# Output of a DFT surrogate (not simulated directly)

CoO2 (space group P63mc); ML-r²SCAN+U+rVV10 and r²SCAN+U; maximum k_t² 0.00 %
Ra₂ITe₅ (space group Cm, monoclinic); ML-r²SCAN+rVV10 and r²SCAN; maximum k_t² 0.57 %